Neural-network predictions for possibly hypothetical materials.

ML-r²SCAN with HSE06 band edges gives the CaGe–GaN(000-1) interface (remark: this method failed a lab check) an E_c − E_F at the interface of 1.2 eV.
ML-DFT-r2SCAN predicts that the (0001) facet of Au2Cr [P6_3/mmc, #194] has a surface formation energy of 1.1 J/m².
ML-r²SCAN+rVV10 gives the (01-12) facet of N2Y3 [R-3c, #167] a vacuum work function of 2.6 eV.
ML-DFT-r2SCAN predicts that B2HfMgO6 [P2_1/c, #14] (remark: without LO-TO splitting) has a highest-frequency Γ mode without LO–TO splitting of 1313 cm⁻¹.
ML-r²SCAN with HSE06 band edges gives IrGa on Si(111), with segregated Al (remark: this method failed a lab check) an E_c − E_F at the interface of 0.7 eV.
ML-r²SCAN+rVV10 gives 2L-Ta2CSe2 (remark: this method failed a lab check) a separation energy per unit area of 0.38 J/m².
ML-r²SCAN+rVV10 with HSE06 band edges predicts that a cubic YPd3(111) contact on orthorhombic TiP2S6(100) (remark: this method failed a lab check) has an E_c − E_F at the interface of 0.5 eV.
ML-r²SCAN+rVV10 predicts that amorphous Al53Si38P9 oxide (remark: a learned potential made the glass) has an E of 91 GPa.
ML-DFT-r2SCAN gives the (001) surface of YAg4Zn2 [I4/mmm] a vacuum work function of 4.1 eV.
an ML model of a learned potential gives amorphous Ge37.5O37.5N25 a density of 3.9 g/cm³.
ML-r²SCAN+rVV10 predicts that orthorhombic Ba2PdF6(100) with a B2 TiRe(110) overlayer, lattice match 2 (remark: this method failed a lab check) has a work of separation per unit area of 1.7 J/m².
ML-DFT-r2SCAN gives Al6LaY5 [Immm, #71] an unscreened plasma frequency of 3.2 eV.
an ML model of a dielectric-dependent hybrid + SOC gives a KTa0.25Nb0.75O3/SrSnO3 heterostructure, pseudomorphic on K0.5Ag0.5NbO3(001) (remark: this method failed a lab check) a conduction band offset (SrSnO3 relative to KTa0.25Nb0.75O3) of 0.9 eV.
ML-r²SCAN+rVV10 with HSE06 band edges predicts that a C15 ScNi2(100) contact on ferroelectric orthorhombic ZrO2(110) (remark: this method failed a lab check) has an E_c − E_F at the interface of 1.3 eV.
ML-HSEsol predicts that Cr2O11Ta2 [P-1, #2] has a static k value of 21.
ML-DFT-r2SCAN predicts that InNSc2Zr [P4/mmm, #123] has an estimated E_gap of 0.0 eV.